Values estimated by a neural network (not first-principles results).

When rhombohedral ErZn$_3$Cu$_3$ClO$_8$ (space group R$\bar{3}$m, rhombohedral) is calculated with ML-r²SCAN+U (remark: 4f levels left out), the predicted VBM–CBM gap is 0.00 eV.

When rhombohedral Pa$_4$NpO$_{10}$ (space group R$\bar{3}$m, rhombohedral) is calculated with ML-r2SCAN, the predicted VBM–CBM gap is 0.00 eV.

We ran ML-r²SCAN+rVV10 on monoclinic Ca$_{11}$Cd$_6$Co$_{12}$ (space group C2/m, monoclinic) and found that its predicted VBM–CBM gap is 0.00 eV.

When rhombohedral CdGa$_4$Bi$_4$S (space group R3m, rhombohedral) is calculated with ML-r²SCAN+rVV10, the predicted VBM–CBM gap is 0.00 eV.

We ran ML-r2SCAN on TlCaZrF7 (space group Cmcm) and found that its predicted VBM–CBM gap is 5.84 eV.

We ran ML-r2SCAN on tetragonal Pt$_5$Si$_7$ (space group I4mm, tetragonal) and found that its predicted VBM–CBM gap is 0.00 eV.

When tetragonal TlLa$_4$Te$_3$ (space group I4/mmm, tetragonal) is calculated with ML-r²SCAN+rVV10, the predicted VBM–CBM gap is 0.00 eV.

When Hf7Te8 (space group P4mm) is calculated with ML-rev-vdW-DF2, the predicted VBM–CBM gap is 0.00 eV.